Estimated by a model fitted to DFT

fcc Ag(111)/hexagonal SrCuAs(11-20) interface
functional: ML-predicted r2SCAN+rVV10
remark: this method failed a lab check: work of separation
work per unit area to separate the interface into two free surfaces: 1.4 J/m^2

α-Ti₃AlC₂(0001)/L12 CuAu₃(110) interface
functional: ML-predicted r2SCAN+rVV10
work per unit area to separate the interface into two free surfaces: 4.09 J/m^2

β-WP₂(021)/cubic Cu₃TaS₄(100) interface
functional: ML-predicted r2SCAN+rVV10
remark: this method failed a lab check: work of separation
work per unit area to separate the interface into two free surfaces: 0.75 J/m^2

cubic ZrC(100)/antiperovskite Ti₃InN(110) interface
functional: ML-predicted r2SCAN+rVV10
work per unit area to separate the interface into two free surfaces: 3.32 J/m^2

cubic Fe(100)/hexagonal Ti(10-10) interface
functional: ML-predicted r2SCAN+rVV10
work per unit area to separate the interface into two free surfaces: 5.22 J/m^2

CuAu(101)/SiO₂(0001) (quartz structure)
functional: ML-predicted r2SCAN+rVV10
remark: this method failed a lab check: a work of adhesion's change between two substrates
reversible work per unit area to separate the interface into two free surfaces: 0.38 J/m^2

cubic ZrMo₂(100)/orthorhombic ZrPtGe(100) interface
functional: ML-predicted r2SCAN+rVV10
work per unit area to separate the interface into two free surfaces: 4.05 J/m^2

Cmcm CaAg(001) on P4/nmm PrOCl(001)
functional: ML-predicted r2SCAN+rVV10
remark: this method failed a lab check: work of separation
work per unit area to separate the interface into two free surfaces: 0.48 J/m^2

cubic Ge(100)/orthorhombic LiC(101) interface
functional: ML-predicted r2SCAN+rVV10
work per unit area to separate the interface into two free surfaces: 0.45 J/m^2

tetragonal ZrAl₃(001)/orthorhombic V₃B₄(001) interface
functional: ML-predicted r2SCAN+rVV10
work per unit area to separate the interface into two free surfaces: 4.11 J/m^2

orthorhombic Pd₃Te₂(110)/tetragonal Ca₄As₂O(101) interface
functional: ML-predicted r2SCAN+rVV10
remark: this method failed a lab check: work of separation
work per unit area to separate the interface into two free surfaces: 1.28 J/m^2

η′-Cu₆Sn₅(100)/fcc Au(111) interface
functional: ML-predicted r2SCAN+rVV10
work per unit area to separate the interface into two free surfaces: 2.02 J/m^2

TaN(11-20) [P-6m2]/cubic Co₂MnSi(111) interface
functional: ML-predicted r2SCAN+rVV10
work per unit area to separate the interface into two free surfaces: 3.84 J/m^2

orthorhombic Pd₃B(001)/C49 ZrSi₂(001) interface
functional: ML-predicted r2SCAN+rVV10
work per unit area to separate the interface into two free surfaces: 3.2 J/m^2

Pm-3m ThRh3(110) on P-3m1 Zr5Te6(10-11)
functional: ML-predicted r2SCAN+rVV10
work per unit area to separate the interface into two free surfaces: 2.82 J/m^2

I-42d AgAlTe2(110) on Pm-3m CsBr(110)
functional: ML-predicted r2SCAN+rVV10
work per unit area to separate the interface into two free surfaces: 0.24 J/m^2

trigonal HfTe₂(0001)/orthorhombic AlInN₂(110) [wurtzite (10-10)] interface
functional: ML-predicted r2SCAN+rVV10
remark: this method failed a lab check: work of separation
work per unit area to separate the interface into two free surfaces: 0.54 J/m^2

hexagonal LaZn₅(0001)/cementite-type Cr₃C(001) interface
functional: ML-predicted r2SCAN+rVV10
work per unit area to separate the interface into two free surfaces: 3.96 J/m^2

hexagonal YCu₅(10-10)/body-centered tetragonal In(101) interface
functional: ML-predicted r2SCAN+rVV10
work per unit area to separate the interface into two free surfaces: 2.09 J/m^2

orthorhombic Ag₂BaSnS₄(001)/monoclinic ScTaO₄(010) interface
functional: ML-predicted r2SCAN+rVV10
work per unit area to separate the interface into two free surfaces: 0.64 J/m^2

P213 PdGa(110) on Pbcn MgNb2O6(010)
functional: ML-predicted r2SCAN+rVV10
remark: this method failed a lab check: work of separation
work per unit area to separate the interface into two free surfaces: 1 J/m^2

B₂₇-TiB(001)/cubic BaZrO₃(100) interface
functional: ML-predicted r2SCAN+rVV10
remark: this method failed a lab check: work of separation
work per unit area to separate the interface into two free surfaces: 3.29 J/m^2

NiAl(110)/SnO2-terminated BaSnO₃(001) (cubic perovskite type)
functional: ML-predicted r2SCAN+rVV10
remark: this method failed a lab check: a work of adhesion's change between two substrates
reversible work per unit area to separate the interface into two free surfaces: 2.23 J/m^2

Fm-3m TaC(100) on R-3m TlBiS2(10-11)
functional: ML-predicted r2SCAN+rVV10
remark: this method failed a lab check: work of separation
work per unit area to separate the interface into two free surfaces: 0.73 J/m^2

fcc Cu(111)/M'-GdTaO₄(010) interface
functional: ML-predicted r2SCAN+rVV10
remark: this method failed a lab check: work of separation
work per unit area to separate the interface into two free surfaces: 0.79 J/m^2

α-SrTa₂O₆(100)/perovskite YScO₃(001) interface
functional: ML-predicted r2SCAN+rVV10
work per unit area to separate the interface into two free surfaces: 2.67 J/m^2

orthorhombic Y₃Ge₅(010)/tetragonal TaO₂(110) interface
functional: ML-predicted r2SCAN+rVV10
work per unit area to separate the interface into two free surfaces: 2.02 J/m^2

Heusler Co₂MnSn(100)/tetragonal Ba₂ZrO₄(001) interface
functional: ML-predicted r2SCAN+rVV10
remark: this method failed a lab check: work of separation
work per unit area to separate the interface into two free surfaces: 1.51 J/m^2

trigonal Sb₂Te(0001)/rhombohedral Fe₂O₃(0001) interface
functional: ML-predicted r2SCAN+rVV10
remark: this method failed a lab check: work of separation
work per unit area to separate the interface into two free surfaces: 0.68 J/m^2

Ru(0001)/TiSi-terminated Ti₅Si₃(0001) (Mn5Si3 type)
functional: ML-predicted r2SCAN+rVV10
remark: this method has passed no lab check, and failed one on pairs that react
reversible work per unit area to separate the interface into two free surfaces: 5.32 J/m^2

fcc Ag(110)/orthorhombic LiC(112) interface
functional: ML-predicted r2SCAN+rVV10
remark: this method failed a lab check: work of separation
work per unit area to separate the interface into two free surfaces: 0.89 J/m^2

P63/mmc Tl(0001) on P6/mmm VB2(10-12)
functional: ML-predicted r2SCAN+rVV10
work per unit area to separate the interface into two free surfaces: 1.97 J/m^2